1. BaCdNa3 (I4mm, No. 107): ML-r²SCAN shear elastic modulus 5.3 GPa
2. TbGa3O6 (I41/a): ML-HSE06, on the structure from r2SCAN high-frequency dielectric constant (HSE06) 3.66